Estimates, from a fitted model

Table. ML-estimated band gap [eV].
Ga2GeNiSe6 is 1.48
orthorhombic GaLa3O6 [Cmc21] is 5.15
SrAg6GeSe2S4 is 1.49
WS1.7Te0.3 is 1.72
AgClSeSr is 2.35
La0.8Y0.2H3 is 2.08
LiRbSe4Sm2 is 2.60
Ba2Li3Sb6SmSr4 is 0.81
ordered Te0.5S0.5Pb is 0.34
CsHoCdS3 is 3.21
Sr2MgMoS6 is 1.41
Mn2In0.01Fe0.99TaO6 is 1.70
CsI3Zn is 4.00
Bi5LiPbS6Te3 is 0.43
P2.46As0.54N5 is 3.94
B0.8Ga0.2As is 1.77
KYHf0.08Sn0.92S4 is 2.37
Ta0.1Nb0.9V0.006Cu0.007BiO4.022 is 3.09
K2AgBi0.4Ho0.6Br6 is 2.52
KTa3O8 is 4.08
InSb0.26As0.74 is 0.20
Pb0.99Ca0.01S is 0.42
Ce3Cl21Cs7Ge is 3.27
Hg(GaO2)2 is 2.98